{"formula": "BiInO3", "sg": "Pnma", "xc": "ML-r2SCAN+rVV10", "remark": "without LO-TO splitting", "highest phonon wavenumber at q = 0 (without LO–TO splitting) [cm^-1]": 597}
{"formula": "β-Al0.5In0.25Ga1.25O3/β-AlIn0.25Ga0.75O3 on β-Al1.5Ga0.5O3(010)", "xc": "an ML model of a dielectric-dependent hybrid with spin–orbit coupling", "remark": "this method failed a lab check", "ΔEc (second layer relative to the first layer) [eV]": 0.43}
{"formula": "non-crystalline As51Ge20Se29", "xc": "ML-r2SCAN meta-GGA", "remark": "a learned potential made the glass", "low-frequency dielectric constant": 13.7}
{"formula": "C11H15BO3", "sg": "P-1", "xc": "ML-r2SCAN+rVV10", "effective mass (holes) [m_e]": 7.9}
{"formula": "amorphous Ti60Hf40 oxide", "xc": "ML-r2SCAN meta-GGA", "remark": "a learned potential made the glass", "low-frequency dielectric constant": 25.1}
{"formula": "IrLa7MoRu3Zn(10-14) surface", "sg": "R-3m", "xc": "ML-r2SCAN+rVV10", "specific surface energy [J m⁻²]": 1.00}
{"formula": "ZrPd2", "sg": "I4/mmm", "xc": "ML-r2SCAN meta-GGA", "formation energy per atom [eV/atom]": -0.76}
{"formula": "Ba3Ca2Mg15Mo10Sr4Y6(103) surface", "sg": "Immm", "xc": "an ML model of the study of adsorption in HSE06+D4 (starting from r2SCAN's structures)", "ΔE_ads(CO) at the HSE06-D4 level [eV]": -2.44}
{"formula": "Ge5N2Y3", "sg": "Cmcm", "xc": "ML-r2SCAN meta-GGA", "formation energy per atom [eV/atom]": -0.87}
{"formula": "MnGa2O4", "sg": "R-3", "xc": "ML-r2SCAN+U", "electron band mass [m_e]": 0.35}
{"formula": "non-crystalline 45.7SiO2–25.5WO3–22.3ZnO–6.4Al2O3 (mol%)", "xc": "ML-r2SCAN+rVV10", "remark": "a learned potential made the glass", "Young's modulus [GPa]": 52.4}
{"formula": "monolayer HfS2/Sb(01-12) interface", "xc": "ML-r2SCAN+rVV10 with HSE06 band edges", "remark": "this method failed a lab check", "Schottky barrier to the conduction band [eV]": 0.25}
{"formula": "AgSbO3–BaTiO3 heterointerface, strained to NdScO3 (001)", "xc": "an ML model of a dielectric-dependent hybrid with spin–orbit coupling", "remark": "this method failed a lab check", "ΔEv (first layer relative to the second layer) [eV]": 0.36}
{"formula": "Bi4CaK5", "sg": "C2/m", "xc": "ML-r2SCAN+rVV10", "bulk modulus B0 [GPa]": 16.1}
{"formula": "Hg3Se4Tl2", "sg": "C2/c", "case": "Li dopant on a Hg site", "xc": "ML-r2SCAN+rVV10 with HSE06 band edges", "remark": "further charges may be stable", "(0/-) thermodynamic transition level above the valence band edge [eV]": 0.14}
{"formula": "Fe3NiSc4W4", "sg": "P21/m", "xc": "ML-r2SCAN meta-GGA", "Drude plasma energy ħΩ_p [eV]": 2.08}